Machine-learning estimates, not calculations

One W atom in place of a host Hf atom directly beside C on the Hf sublattice in monoclinic HfO2 was studied in ML-estimated HSE06 (remark: shallow levels aren't counted), where its transition level above valence band (-1/-2) equals 4.28 eV.

The Mg_Zr-V_Zr pair in monoclinic ZrO2 was studied in ML-estimated HSE06 (remark: shallow levels aren't counted), where its thermodynamic 0/-2 level above the valence band equals 1.63 eV.

Within ML-estimated HSE06, a B atom occupying a Si site next to Re replacing a Si atom in 3C-SiC in F-43m (remark: shallow levels aren't counted) is found to have a E(+1/0) − E_VBM of 1.44 eV.